Properties predicted by machine learning for known or invented materials:

* Ag3Bi5Ru3S2O15 (space group C2): ML-r2SCAN+rVV10 bulk modulus 81 GPa